Estimates, from a fitted model

# ML-estimated Debye temperature [kelvin]; ML-estimated bulk modulus [GPa]; ML-estimated melting temperature [K]
Fe3Ni4: 423 170 1578
Ba0.425Ca0.425As12Ir4: 302 130 1588
TiSBr: 219 23 1270
Ga2Al2La: 326 77 1351
Cu0.05ZrO0.2Te2.8: 183 41 1369
W2YPC: 366 210 2278
Hf4K2O (Fd-3m): 201 64 1490
GdS2C: 274 67 1485
Zr6Sb2Pd: 299 110 2057
Ni0.08In0.92: 159 47 469
Pd7Mg4Ti6: 287 130 1431
AsAu2: 166 110 897
Zr5Ge2.44Ru0.56: 318 120 2187
Mo0.93Sc0.07: 432 250 2544
Nb1.33Cr1.67: 425 220 1998
LaPd4P12: 405 120 1311
B4Br (P21/c): 634 80 1791
LuNi4Ag: 323 150 1586
LuSi2Mo2C: 396 180 2124
BaSn2.4In0.6: 177 36 909
Pt3Ge: 237 230 1450
ScW2: 318 200 2689
W2LiNa3H12O14: 330 25 592
NiSb3: 239 90 947
CeCo0.172Ni1.548As2: 297 100 1489
Ba2.88Ni2Sn0.12: 135 21 833
Pb0.4Ba0.6Se: 179 37 1410
BaNi0.08Cu1.92Sb2: 243 61 1282
SrS2P2: 286 35 1177
LaSn2Ge2: 228 64 1070
Hf4.9Sc0.1Ga0.53Sn3: 272 120 2029
Ba0.95Fe4Sn8.4Pb3.6: 206 64 933